ML estimates for materials that may not exist:

ML-r²SCAN run on orthorhombic Ca3Al2In9 (space group No. 71) finished: spectral extent of optical hyperbolicity = 0.000 eV
ML-r²SCAN run on trigonal La3C2 (space group No. 156) finished: spectral extent of optical hyperbolicity = 0.000 eV
ML-r²SCAN run on tetragonal ScHf2InO (space group No. 123) finished: spectral extent of optical hyperbolicity = 0.000 eV
ML-r²SCAN run on tetragonal VZnAl (space group No. 129) finished: spectral extent of optical hyperbolicity = 0.000 eV
ML-r²SCAN run on tetragonal Ca3Mg2Au (space group No. 123) finished: spectral extent of optical hyperbolicity = 0.000 eV
ML-r²SCAN run on Sr2HfAg4 (space group Immm) finished: spectral extent of optical hyperbolicity = 0.000 eV
ML-r²SCAN+rVV10 run on orthorhombic La3HfN4 (space group No. 31) finished: spectral extent of optical hyperbolicity = 0.004 eV
ML-r²SCAN run on tetragonal Pt3AgNi12 (space group No. 123) finished: spectral extent of optical hyperbolicity = 0.000 eV
ML-r²SCAN run on NiCo3 (space group P4/mmm) finished: spectral extent of optical hyperbolicity = 0.000 eV
ML-r²SCAN run on Ta6V2SiGe3Rh20 (space group I4/mmm) finished: spectral extent of optical hyperbolicity = 0.000 eV
ML-r²SCAN run on SrRu2Ga2C (space group P4/mmm) finished: spectral extent of optical hyperbolicity = 0.000 eV
ML-r²SCAN run on trigonal K2Ga4Cu6Au10Br5 (space group No. 164) finished: spectral extent of optical hyperbolicity = 0.340 eV
ML-r²SCAN run on hexagonal Zr3Ir2AuRh3 (space group No. 194) finished: spectral extent of optical hyperbolicity = 0.000 eV
ML-r²SCAN run on orthorhombic ZrScP2O (space group No. 70) finished: spectral extent of optical hyperbolicity = 0.318 eV
ML-r²SCAN run on tetragonal NbZnGaAl (space group No. 119) finished: spectral extent of optical hyperbolicity = 0.000 eV
ML-r²SCAN run on orthorhombic Fe3Co3Rh2 (space group No. 38) finished: spectral extent of optical hyperbolicity = 0.000 eV